Formula; Space group; Functional; Remark; Result
ReCs₂I₂Br₄; I4/mmm, no. 139; ML-r²SCAN+rVV10; -; effective mass (holes) 1.95 m_0
NdCe₃Te₈; P6̄, no. 174; ML-r²SCAN; -; shear modulus μ 27.8 GPa
ZnMgLi₄O₄; I4̄2m, no. 121; ML-r²SCAN+rVV10; -; electron effective mass 0.47 m_0
amorphous Se₅₀Ge₂₅Si₁₅Te₁₀; -; an ML model of a learned potential; -; mass density (ρ) 4.06 g cm⁻³
1L-MoSSe (Se side down) in contact with RhTe₂; -; ML-r²SCAN+rVV10; -; unrelaxed work of adhesion 0.32 J/m2
Pt3Zn on CdZnTe2(001); -; ML-r²SCAN; -; interface energy per unit area 0.71 J/m2
Ta2IrAl3; R-3m; ML-r²SCAN; -; ΔHf -0.65 eV per atom
1L-PtS₂ in contact with IrO₂ (110); -; ML-r²SCAN+rVV10 with HSE06 band edges; this method failed a lab check; electron barrier height 1.45 eV